Estimates for ideal, clean interfaces

Q: What does ML-predicted r2SCAN+rVV10 give for Pnma PtSi(101) on P6/mmm TaB2(10-12)?
A: The ideal work of separation is 3.4 J m⁻².

Q: What does ML-predicted r2SCAN+rVV10 give for F-43m Li2AgSb(110) covered by P63/mmc PtSn(10-10) (remark: this method failed a lab check: work of separation)?
A: The ideal work of separation is 1.2 J m⁻².